{"compound": "Mo₇Pd", "space_group": "P4/mmm", "method": "ML-r2SCAN meta-GGA", "compression modulus [GPa]": 257}
{"compound": "MgSiP₂", "space_group": "I-42d", "system": "point defect V_P", "method": "ML-DD-RSH-CAM", "remark": "further charges may be stable", "donor level (0/1+) above E_v [eV]": 1.22}